At the ML-r²SCAN+rVV10 level, tetragonal LaPdBi₂ [P4/mmm, No. 123] shows a colour CIELAB (L*) of 77.6.
At the ML-r2SCAN level, Ca3Ni2Rh4 [C2/m] shows a resistivity times mean free path along worst axis of 58 ×10⁻¹⁶ Ω m².
According to ML-r2SCAN, monoclinic Ba₂Ra₃SrV₆O₂₁ [P2₁, No. 4] has a Poisson ratio of 0.312.
At the ML-r2SCAN level, rhombohedral NaAuF₂ [R3̄m, No. 166] shows a Debye temperature of the mean phonon frequency of 404 K.
At the ML-r2SCAN level, Dy2Tm2Sn2O [P31m] shows a unscreened plasma energy of free electrons of 2.19 eV.
According to ML-r2SCAN, Ce3HfO8 [R-3m] has a formation energy with spin-orbit coupling of -3.69 eV/atom.
According to ML-r2SCAN, the neutral antimony vacancy in tetragonal ScRhSb₂ [P4/mmm, No. 123] has a change of the net moment by a vacancy of -0.002 μB.
According to ML-r²SCAN+rVV10 and r²SCAN, RhMgAlTe3 [Cm] has a mean longitudinal polar phonon of 27.8 meV.